Estimates for ideal, clean interfaces

According to surrogate r2SCAN+rVV10, TaB<sub>2</sub>(0001) deposited on rhombohedral Ga<sub>2</sub>O<sub>3</sub>(01-12) (remark: this method failed a lab check: work of separation) has an interfacial work of separation of 3.29 J m⁻².
According to surrogate r2SCAN+rVV10, the ThO<sub>2</sub>(111)/Ce(111) interface (remark: this method failed a lab check: a work of adhesion's change between two substrates) has an interfacial work of separation of 1.3 J m⁻².
According to surrogate r2SCAN+rVV10, the 4H-structured SiC(11−20)/Y(0001) interface (remark: this method failed its lab check) has an interfacial work of separation of 3.34 J m⁻².
According to surrogate r2SCAN+rVV10, the VSi<sub>2</sub>(0001)/Ca(001) interface (remark: this method has passed no lab check, and failed one on pairs that react) has an interfacial work of separation of 1.92 J m⁻².
At the surrogate r2SCAN+rVV10 level, FePt(101) deposited on TlSbTe<sub>2</sub>(10-14) (remark: this method failed a lab check: work of separation) shows an interfacial work of separation of 1.78 J m⁻².
According to surrogate r2SCAN+rVV10, hexagonal GaN(11-20) deposited on CaPtF<sub>6</sub>(01-12) has an interfacial work of separation of 1 J m⁻².
At the surrogate r2SCAN+rVV10 level, bcc W(110) deposited on Ge(111) (remark: this method failed a lab check: work of separation) shows an interfacial work of separation of 3.13 J m⁻².
According to surrogate r2SCAN+rVV10, Pr<sub>2</sub>O<sub>2</sub>S(01-11) deposited on OsP<sub>2</sub>(001) has an interfacial work of separation of 1.24 J m⁻².
At the surrogate r2SCAN+rVV10 level, FeNi(001) deposited on CuAl<sub>2</sub>(110) shows an interfacial work of separation of 3.36 J m⁻².
According to surrogate r2SCAN+rVV10, C2/c GdNbO4(010) on I-43d Sc4C3(110) has an interfacial work of separation of 1.69 J m⁻².
At the surrogate r2SCAN+rVV10 level, Tb(10-11) deposited on Zr<sub>2</sub>Si(101) shows an interfacial work of separation of 2.63 J m⁻².
At the surrogate r2SCAN+rVV10 level, P63/mmc Er(0001) on Cmcm CaTi2O4(001) shows an interfacial work of separation of 2.55 J m⁻².
According to surrogate r2SCAN+rVV10, Pt(111) deposited on Pb(110) has an interfacial work of separation of 2.67 J m⁻².
According to surrogate r2SCAN+rVV10, Pb(100) deposited on RbO(011) (remark: this method failed a lab check: work of separation) has an interfacial work of separation of 0.37 J m⁻².
At the surrogate r2SCAN+rVV10 level, TiRu(110) deposited on BaGeO<sub>3</sub>(001) (remark: this method failed a lab check: work of separation) shows an interfacial work of separation of 1.17 J m⁻².
According to surrogate r2SCAN+rVV10, MgSiAs<sub>2</sub>(101) deposited on AlInP<sub>2</sub>(100) [zincblende (110)] has an interfacial work of separation of 1.07 J m⁻².
According to surrogate r2SCAN+rVV10, P4/mbm V3B2(100) on Fm-3m Pb(111) has an interfacial work of separation of 2.49 J m⁻².
At the surrogate r2SCAN+rVV10 level, BaF<sub>2</sub>(111) deposited on BaTiF<sub>6</sub>(10-10) shows an interfacial work of separation of 0.34 J m⁻².
At the surrogate r2SCAN+rVV10 level, RuO<sub>2</sub>(101) deposited on Pt(111) shows an interfacial work of separation of 2.03 J m⁻².
At the surrogate r2SCAN+rVV10 level, the ZnO(11−20)/TiN(001) interface (remark: this method failed a lab check: a work of adhesion's change between two substrates) shows an interfacial work of separation of 1.12 J m⁻².
According to surrogate r2SCAN+rVV10, PbTe(100) deposited on K<sub>2</sub>S<sub>3</sub>(010) has an interfacial work of separation of 0.39 J m⁻².
According to surrogate r2SCAN+rVV10, F-43m AlAs(111)A on P-3m1 Pr2O3(0001) has an interfacial work of separation of 1.77 J m⁻².
According to surrogate r2SCAN+rVV10, LaPb<sub>3</sub>(111) deposited on LiCl(100) (remark: this method failed a lab check: work of separation) has an interfacial work of separation of 0.36 J m⁻².
According to surrogate r2SCAN+rVV10, Zn(0001) deposited on Te(10-10) (remark: this method failed a lab check: work of separation) has an interfacial work of separation of 0.53 J m⁻².
According to surrogate r2SCAN+rVV10, PdCoO<sub>2</sub>(01-15) deposited on bcc W(110) has an interfacial work of separation of 3.68 J m⁻².
At the surrogate r2SCAN+rVV10 level, TbZn(110) deposited on KAgO(101) (remark: this method failed a lab check: work of separation) shows an interfacial work of separation of 1.19 J m⁻².
According to surrogate r2SCAN+rVV10, MoSi<sub>2</sub>(001) deposited on CeO<sub>2</sub>(110) (remark: this method failed a lab check: work of separation) has an interfacial work of separation of 1.79 J m⁻².
According to surrogate r2SCAN+rVV10, LiPd(10-10) deposited on BaSiO<sub>3</sub>(001) (remark: this method failed a lab check: work of separation) has an interfacial work of separation of 0.88 J m⁻².
According to surrogate r2SCAN+rVV10, AlInAs<sub>2</sub>(112) [zincblende (110)] deposited on Mg<sub>3</sub>P<sub>2</sub>(110) has an interfacial work of separation of 1.63 J m⁻².
At the surrogate r2SCAN+rVV10 level, a film of Cc Cu₂SnS₃(010) on Pnma LaCrO₃(001) shows an interfacial work of separation of 1.44 J m⁻².
According to surrogate r2SCAN+rVV10, CoGe(001) deposited on Co<sub>2</sub>Al<sub>9</sub>(001) has an interfacial work of separation of 3.67 J m⁻².
According to surrogate r2SCAN+rVV10, HfSi(001) deposited on InTe(111) has an interfacial work of separation of 1.35 J m⁻².